NbS contact on AlGaN₂(0001) by ML-r2SCAN with HSE06 band edges (remark: this method failed a lab check) -> Ec − EF at the interface 0.7 eV
InSiSe3 (P-31m), N on Se's site, in the growth that favours it most by ML-r2SCAN+rVV10 with HSE06 band edges (remark: further charges may be stable) -> formation energy for EF in the middle of the band gap 3.1 eV
NiP on 3C-SiC(110) by ML-DFT (r2SCAN) -> interfacial energy γ 2.1 J m-2
orthorhombic Ca₃Au₂Bi₂(010) (Cmmm, no. 65) by ML-r2SCAN+rVV10 -> electron work function 4.1 eV
tetragonal CoNi₆Sb (P4/mmm, no. 123) by ML-DFT (r2SCAN) -> shear modulus G 85 GPa
amorphous Zr44Ca24Y18B14 oxide by ML-r2SCAN+rVV10 (remark: a learned potential made the glass) -> Young's modulus of elasticity 106 GPa
cubic BAl₃As₄ (P4̄3m, no. 215), Al interstitial migration, ion charge: 3, path: the easiest by ML-r2SCAN on a learned potential's paths -> Em 1.0 eV
triclinic Cu₂Co₃O₈ (P1̄, no. 2) by ML-r2SCAN+U and HSE06 -> high-frequency relative permittivity 10
hexagonal Ba₃MoN₃(213̄0) (P6₃/m, no. 176) by ML-DFT (r2SCAN) -> electron work function 2.1 eV
Ba5ZnO6 (C2/m), (100) surface, from the bulk band edges by ML-hybrid DFT (HSE06) -> ionization potential (IP) 3.7 eV
Zr7AlZn28Ga2Au35 (P4/mmm) by ML-DFT (r2SCAN) -> shear modulus G 30 GPa
triclinic Zr₇O₁₃(TeO₃) (P1, no. 1) by ML-hybrid DFT (HSE06) -> estimated band gap Eg 4.4 eV